Provenance: each value below was estimated by a machine-learned model emulating the named method, and none was calculated or measured. Some random noise has been added.

For the pair stabilization energy (energy saved by combining two neutral defects into a neutral complex) of the nearest-neighbour pair of a single C atom replacing Zr and the Li interstitial in ZrO2, ML-estimated HSE06 yields about 1.9 eV.
Within the ML-estimated HSE06 approximation, the pair dissociation energy (energy needed to split the neutral pair into isolated neutral defects) for a defect pair in fluorite CaF2 with a single S interstitial next to one S atom in an interstitial position takes the value 3.1 eV.
In this work, the interface segregation energy (lowest-energy interface site minus semiconductor bulk site) for a single Mg atom replacing Si sitting between the TaN film and the Si(111) surface (remark: an idealized interface) at the ML-estimated r2SCAN level is -3.96 eV.
ML-estimated HSE06 | a single O interstitial with one Nb atom in an interstitial position as its nearest neighbour in hexagonal La2O3 | neutral complex binding energy | about 4.33 eV
At the ML-estimated r2SCAN level, the minimum segregation energy (interface minus semiconductor interior, at the most favourable site) for substitutional Bi on the Si site sitting between the ScAs (rock salt) film and the Si(001) surface (remark: an idealized interface) is -0.95 eV.
Evaluating the defect-pair binding energy (all species neutral, positive for attraction) for Fe at an interstitial site next to an extra Cl atom between lattice sites in BAs with ML-estimated HSE06 gives about 0.6 eV.
For Zn occupying one Si site at the junction of Al and SiGe(001) (remark: an idealized interface), ML-estimated r2SCAN gives the segregation energy (energy change on moving the dopant from inside the semiconductor to its most stable interface site) as about -0.6 eV.
Question: For amorphous Ta0.8B0.2O2.3 on Si3Ge(001) with Na at an interstitial site at the interface (remark: an idealized interface; a learned potential made the glass), what is the segregation energy (best interface site versus semiconductor bulk, negative values favour pile-up) in ML-estimated r2SCAN? Answer: -4.0 eV.
With ML-estimated r2SCAN, the relaxed work of separation (cost per unit area of detaching the film, with the impurity on the more favourable face) for the W(110)/WC-ended ζ-Fe2N-type W2C(110) interface after the addition of Al at a dose of 8.8e14 cm^-2 (remark: not checked against measurements) is 3.1 J/m2.
Note that the ML-estimated HSE06 pair binding energy (neutral charge states, negative if unbound) for the first-neighbour pair formed by W occupying one Ge site and the Cu_Si substitutional defect in SiGe (F-43m) is 1.1 eV.
The film-substrate work of separation (including relaxation, with the impurity remaining on the surface where it is more stable) that ML-estimated r2SCAN+rVV10 assigns to CuPd(110) in contact with Mo2N(001) (anti-anatase structure) across an interface containing 8.3 B atoms per square nanometre (remark: this method has passed no lab check, and failed one on pairs that react) is 3.05 J/m².
Property: binding energy; system: the nearest-neighbour pair of Cl at a site normally held by O and substitutional As on the O site in Y2O3 (remark: all defects neutral); ML-estimated HSE06 value: 2.69 eV.
The binding energy (energy released when two neutral defects form a neutral pair) that ML-estimated HSE06 assigns to a complex of the Mn_i defect and O at an interstitial site at nearest-neighbour separation in silicon is 0.4 eV.
For the bulk-to-interface transfer energy (dopant energy at the best interface site minus that in the semiconductor) of substitutional Zn on the Si site at the interface between ScIr (relaxed from COD 1537629) and Si(111) (remark: an idealized interface), ML-estimated r2SCAN yields -1.7 eV.
For the pair stabilization energy (energy saved by combining two neutral defects into a neutral complex) of the first-neighbour pair formed by the As_O substitutional defect and interstitial Ni in β-Ga2O3, ML-estimated HSE06 yields about 2.6 eV.
As for a single vanadium interstitial located at the Ge(110)/Nb3Ge boundary (remark: an idealized interface), the segregation energy (best interface site versus semiconductor bulk, negative values favour pile-up) with ML-estimated r2SCAN comes out at -4.1 eV.
